Estimates for ideal, clean interfaces

Within ML-estimated r²SCAN+rVV10, Ag2SiS3 (001)/barium stannate (100) is found to have an interfacial work of separation of 0.7 J/m^2.
TiTc (100)/thulium oxysulfide (01-11) was studied in ML-estimated r²SCAN+rVV10 (remark: this method failed a lab check: work of separation), where its interfacial work of separation equals 2.2 J/m^2.